Estimated by a model fitted to DFT

| Compound | Method | Remark | Work of separation [J m-2] |
|---|---|---|---|
| Rh(001) on HfN(110) (rock salt structure) | ML-predicted r2SCAN+rVV10 | this method has passed no lab check, and failed one on pairs that react | 5.04 |
| Pm-3m Na3OCl(110) on Pa-3 ZnSe2(110) | ML-predicted r2SCAN+rVV10 | - | 0.98 |
| P4/mmm TiAlN2 (110) [rock salt (100)] deposited on P-43n Ag3PO4 (100) | ML-predicted r2SCAN+rVV10 | this method failed a lab check: work of separation | 2.09 |
| P6/mmm MgB2 (10-10) deposited on I-42d AgInS2 (110) | ML-predicted r2SCAN+rVV10 | this method failed a lab check: work of separation | 1.58 |
| Cmcm CrB (010) deposited on Pnma Sn2S3 (001) | ML-predicted r2SCAN+rVV10 | this method failed a lab check: work of separation | 2.38 |
| P63/mmc ZrNi3 (10-10) deposited on Fm-3m GdSb (100) | ML-predicted r2SCAN+rVV10 | - | 2.51 |
| Pm-3m YbIn (100) deposited on R-3m Bi (0001) | ML-predicted r2SCAN+rVV10 | - | 1.24 |
| Pnnm Bi2O2S (110) deposited on I4/mmm Tb2O2Te (101) | ML-predicted r2SCAN+rVV10 | - | 1.4 |
| P4/mbm Nb3B2 (100) deposited on I41/amd HfSiO4 (100) | ML-predicted r2SCAN+rVV10 | this method failed a lab check: work of separation | 2.02 |
| Pnma HfSi(110) on Cmcm BaCu4S3(010) | ML-predicted r2SCAN+rVV10 | this method failed a lab check: work of separation | 1.29 |
| P-6m2 MoP (10-10) deposited on Fm-3m Rh2P (110) | ML-predicted r2SCAN+rVV10 | - | 2.78 |
| P-3m1 ZrSe2(0001) on Pmn21 Ag3PS4(010) | ML-predicted r2SCAN+rVV10 | - | 0.3 |
| I4/mmm Na4OI2(001) on Pmna PdP2O6(010) | ML-predicted r2SCAN+rVV10 | - | 0.32 |
| I-42d ZnSnAs2 (110) deposited on F-43m GaSb (110) | ML-predicted r2SCAN+rVV10 | - | 1.46 |
| Pt (001)/CrB-structured YSi (010) interface | ML-predicted r2SCAN+rVV10 | this method has passed no lab check, and failed one on pairs that react | 4.44 |
| Fm-3m ThN(100) on I4/mcm Zr2Ni(110) | ML-predicted r2SCAN+rVV10 | - | 2.43 |